A machine-learned model estimated all of the following values to approximate the stated functional; they are not calculations or measurements. Some random noise has been added.

For reference, the ML-r2SCAN best-site segregation energy (interface minus semiconductor interior) for one vanadium atom in an interstitial position at the junction of LaGe and SiGe (110) (remark: an idealized interface) is -2.0 eV.
For the pairing energy (neutral defects, positive means attraction) for the arsenic-molybdenum pair ($\mathrm{As_{O}}$–$\mathrm{Mo_{Hf}}$) in m-hafnium oxide, the ML-HSE06 value is 1.7 eV.
Applied to a phosphorus substitutional on selenium neighboring the tantalum interstitial (P_{Se}–Ta_{i}) in 2H-WSe2, ML-HSE06 gives the pair binding energy (energy cost of separating the pair) for neutral defects as 2.7 eV.
In ML-HSE06, the binding energy (positive if they attract) (between neutral defects) associated with substitutional vanadium neighboring substitutional vanadium in α-germanium is 1.5 eV.
Applied to VC (001) coated with Bi (0001), with 9.7 S atoms per square nanometre at the boundary (remark: this method has passed no lab check, and failed one on pairs that react), ML-r2SCAN+rVV10 gives the work of separation (relaxed separated slabs minus the joined interface, per unit area, with the impurity on its preferred side) as 0.46 J m-2.
The predicted association energy for neutral defects (> 0 is attractive) for a pair made of Cr at an interstitial site and Pd at an interstitial site in zincblende GaP (F-43m), using ML-HSE06, is 1.2 eV.
ML-HSE06 | the copper–hydrogen complex (Cu_i–H_Ge) in zinc-blende SiGe (atomically ordered alloy) | pairing energy (energy released on pairing) for neutral pair from neutral constituents | 3.0 eV
The pair binding energy (positive if bound) for neutral defects that ML-HSE06 assigns to Hf on Ga's site next to interstitial Pt in β-Ga2O3 (C2/m) is about 1.3 eV.
In ML-r2SCAN, the segregation energy per atom (most stable interface position minus a position inside the semiconductor) associated with the Mo interstitial placed at the FeCo2Si (Heusler type)-on-Si (110) interface (remark: an idealized interface) is -2.19 eV.
